Output of a DFT surrogate.

ML-r2SCAN run on rhombohedral La2Pd2Au15 (space group R-3m) finished: absorption cross section per unit volume of a small sphere in water from 400 to 700 nm = 20.9 μm²/μm³
ML-r2SCAN run on monoclinic Ti4GeZn (space group C2/m) finished: absorption cross section per unit volume of a small sphere in water from 400 to 700 nm = 13.4 μm²/μm³